Estimated by a model fitted to DFT

Within ML-predicted HSE06, V_Hf-Ba_Hf in monoclinic hafnium dioxide is found to have an association energy ((Ba_Hf–V_Hf)[6-] from Ba_Hf[2-] + V_Hf[4-], positive if bound) of -0.52 eV.

Within ML-estimated HSE06, Se_O-Al_Zn in zinc monoxide is found to have an association energy (neutral defects, positive if bound) of -0.19 eV.

Niᵢ-S_Si in elemental silicon was studied in estimated HSE06, where its association energy ((S_Si–Niᵢ)[+] from S_Si[+] + Niᵢ[0], positive if bound) equals 0.2 eV.

Within surrogate HSE06, Sr_Al-La_Al in aluminium arsenide is found to have an association energy ((La_Al–Sr_Al)[+] from La_Al[0] + Sr_Al[+], positive if bound) of 0.17 eV.

Within estimated HSE06, Bi on Si's site next to Ti on C's site in 4H-SiC in P63mc is found to have an association energy (E_F = E_v + E_g/2, positive if bound) of 0.59 eV.

Naᵢ-Sb_Ga in β-gallia was studied in ML-predicted HSE06, where its association energy (E_F = E_v + E_g/2, positive if bound) equals -0.71 eV.

Within ML-estimated HSE06, vanadium at an interstitial site paired with a substitutional zinc impurity in carbon in Fd3̄m is found to have an association energy ((Zn_C–vanadiumᵢ)[0] from Zn_C[-] + vanadiumᵢ[+], positive if bound) of 4.48 eV.

P on O's site next to Y on Ge's site in α-quartz GeO2 in P3121 was studied in ML-predicted HSE06, where its association energy ((P_O–Y_Ge)[2-] from P_O[-] + Y_Ge[-], positive if bound) equals -0.54 eV.

Re on Mo's site next to interstitial Ni in 2H-MoS2 in P63/mmc was studied in surrogate HSE06, where its association energy ((Re_Mo–Niᵢ)[0] from Re_Mo[0] + Niᵢ[0], positive if bound) equals 0.09 eV.

Within ML-HSE06, Coᵢ-Ta_Zr in m-zirconium oxide is found to have an association energy ((Ta_Zr–Coᵢ)[4+] from Ta_Zr[+] + Coᵢ[3+], positive if bound) of -0.41 eV.

Within surrogate HSE06, the complex formed by Zn substituting for B and a Mn interstitial defect in cubic BN is found to have an association energy ((Zn_B–Mnᵢ)[0] from Zn_B[-] + Mnᵢ[+], positive if bound) of 1.46 eV.

Liᵢ-Be_Ga in CuAu-I ordered In₀.₅Ga₀.₅As in P4̄m2 (ordered alloy phase) was studied in ML-predicted HSE06, where its association energy (n-type limit, E_F = E_c, positive if bound) equals 0.33 eV.

Mg_Ti-F_O in anatase (titanium(IV) oxide) was studied in ML-estimated HSE06, where its association energy ((F_O–Mg_Ti)[-] from F_O[+] + Mg_Ti[2-], positive if bound) equals 0.39 eV.

Oᵢ-La_Hf in ordered Hf₀.₅Zr₀.₅O₂ in Pc (ordered alloy phase) was studied in estimated HSE06, where its association energy (neutral defects, positive if bound) equals 0.81 eV.

Mnᵢ-Liᵢ in gallium mononitride was studied in ML-estimated HSE06, where its association energy (neutral defects, positive if bound) equals 0.29 eV.

Te on P's site next to interstitial Mn in zinc-blende GaP in F-43m was studied in ML-estimated HSE06, where its association energy (neutral defects, positive if bound) equals 0.51 eV.